At the ML-r2SCAN with hybrid band edges level, amorphous Zr0.5Sc0.5O1.27N0.32 on monolayer MoS2 (remark: a learned potential made the glass; this method failed a lab check) shows an electron injection barrier of 2.0 eV.

At the ML-r2SCAN with hybrid band edges level, the a-N₂O₅/InP insulator-semiconductor interface (remark: a learned potential made the glass; this method failed a lab check) shows an electron injection barrier of 3.0 eV.

At the ML-r2SCAN with hybrid band edges level, the a-Ge₀.₆Mg₀.₄O₁.₆/monolayer WSe₂ insulator-semiconductor interface (remark: a learned potential made the glass; this method failed a lab check) shows an electron injection barrier of 0.5 eV.

According to ML-r2SCAN with hybrid band edges, the a-Al₀.₆In₀.₄O₁.₇/4H-SiC insulator-semiconductor interface (remark: a learned potential made the glass; this method failed a lab check) has an electron injection barrier of -1.1 eV.